Surrogate-model predictions

With ML-r2SCAN+rVV10, we obtain for ZrSi(210) covered by Co(0001) (remark: this method has passed no lab check, and failed one on pairs that react) a work of separation of 3.6 J/m². With ML-r2SCAN+rVV10, we obtain for RuAl(110) on top of WN(101̄0) a work of separation of 2.9 J/m². Calculations on RbLaS₂(101̄4) on top of RbO(001) with ML-r2SCAN+rVV10 yield a work of separation of 0.2 J/m². With ML-r2SCAN+rVV10, we obtain for CuSe₂(101) on top of hexagonal NbN(101̄0) a work of separation of 0.4 J/m². Calculations on Al-terminated LiAlO₂(101) covered by Pt₃Sn(111) with ML-r2SCAN+rVV10 (remark: this method failed a lab check: a work of adhesion's change between two substrates) yield a work of separation of 1.3 J/m². With ML-r2SCAN+rVV10, we obtain for I4/m Hf5Te4(100) on Pm-3m FeNi3(110) a work of separation of 2.6 J/m². With ML-r2SCAN+rVV10, we obtain for GdGaO₃(100) on top of LiB₃O₅(100) a work of separation of 1.9 J/m². Calculations on ZrW₂(100) on top of Pd₂Si(101̄0) with ML-r2SCAN+rVV10 yield a work of separation of 4.5 J/m². With ML-r2SCAN+rVV10, we obtain for TaB(101) covered by TiAl(101) (remark: this method has passed no lab check, and failed one on pairs that react) a work of separation of 4 J/m². Calculations on TaSb₂(201̄) on top of PbSe(110) with ML-r2SCAN+rVV10 (remark: this method failed a lab check: work of separation) yield a work of separation of 0.6 J/m². With ML-r2SCAN+rVV10, we obtain for GaSb(100) on top of AlSb(100) a work of separation of 2.1 J/m². With ML-r2SCAN+rVV10, we obtain for PdSi(011) on top of LaCu₂(0001) a work of separation of 2.7 J/m². With ML-r2SCAN+rVV10, we obtain for Fm-3m Rh(100) on I-42m Cu2CdSnS4(001) (remark: this method failed a lab check: work of separation) a work of separation of 2.4 J/m². Calculations on cubic ZnS(110) on top of AlSb(110) with ML-r2SCAN+rVV10 yield a work of separation of 0.5 J/m². Calculations on Zr(101̄0) on top of RbO(011) with ML-r2SCAN+rVV10 (remark: this method failed a lab check: work of separation) yield a work of separation of 0.7 J/m². Calculations on NbIr₃(110) on top of Zr₅Te₄(100) with ML-r2SCAN+rVV10 yield a work of separation of 3.5 J/m². With ML-r2SCAN+rVV10, we obtain for Pm-3m TaIr3(111) on Pm-3m ScPt(110) a work of separation of 4 J/m². Calculations on LaH₂(111) on top of NaBr(100) with ML-r2SCAN+rVV10 (remark: this method failed a lab check: work of separation) yield a work of separation of 0.4 J/m². Calculations on F-43m CdTe(110) on Fd-3m La2Zr2O7(110) with ML-r2SCAN+rVV10 yield a work of separation of 0.4 J/m². With ML-r2SCAN+rVV10, we obtain for CuGaS₂(101) on top of BaGeF₆(112̄0) a work of separation of 0.2 J/m². With ML-r2SCAN+rVV10, we obtain for MoSi₂(110) on top of YRh₂(111) a work of separation of 3.5 J/m². Calculations on PrMg(100) on top of LaMg₃(100) with ML-r2SCAN+rVV10 yield a work of separation of 1.8 J/m². With ML-r2SCAN+rVV10, we obtain for P-6m2 LiPd(10-11) on P63mc GaN(10-10) (remark: this method failed a lab check: work of separation) a work of separation of 2 J/m². With ML-r2SCAN+rVV10, we obtain for Zr₅Al₃C(101̄0) on top of LaCu₂(101̄1) a work of separation of 2.5 J/m². With ML-r2SCAN+rVV10, we obtain for zinc blende-type BN(110) covered by Ga(010) (remark: this method failed its lab check) a work of separation of 0.8 J/m². Calculations on monoclinic MoO₂(101̄) on top of TaGe₂(101̄1) with ML-r2SCAN+rVV10 yield a work of separation of 1.6 J/m². With ML-r2SCAN+rVV10, we obtain for Pt₅Se₄(001) on top of KNdTe₂(101̄4) (remark: this method failed a lab check: work of separation) a work of separation of 0.8 J/m². With ML-r2SCAN+rVV10, we obtain for Al(100) on top of monoclinic HfZrO₄(001) [ferroelectric hafnia (100)] (remark: this method failed a lab check: work of separation) a work of separation of 1.2 J/m². With ML-r2SCAN+rVV10, we obtain for I-42d AgGaSe2(101) on F-43m NbFeSb(110) a work of separation of 1.7 J/m². Calculations on HoAs(100) on top of LaCu₂(101̄1) with ML-r2SCAN+rVV10 yield a work of separation of 1.6 J/m². With ML-r2SCAN+rVV10, we obtain for Ti₂AlC(0001) on top of MgAu(111) a work of separation of 3.3 J/m². Calculations on cubic GeTe(111) on top of SrS(100) with ML-r2SCAN+rVV10 yield a work of separation of 0.4 J/m².